Machine-learning estimates, not calculations

A nearest-neighbor pair of a Zr atom occupying a Hf site and Mo substituting for Hf in monoclinic HfO2 was studied in surrogate HSE06 (remark: shallow levels aren't counted), where its +2/+1 level, VBM-referenced equals 2.57 eV.
The nearest-neighbour configuration of the Cl-on-C substitution and an interstitial Co atom in 4H-SiC was studied in ML-HSE06, where its binding energy with pair and constituents neutral equals 1.37 eV.
Within ML-estimated HSE06, a vacancy on the Al sublattice immediately neighbouring an extra Cu atom between lattice sites in θ-Al2O3 (remark: shallow levels aren't counted) is found to have a transition level below conduction band (+2/+1) of 5.93 eV.
The Cd_Ga-Ti_Ga pair in wurtzite GaN (P63mc) was studied in ML-estimated HSE06, where its association energy for Cd_Ga(-1) + Ti_Ga(+1) → Cd_Ga–Ti_Ga(0) equals 0.66 eV.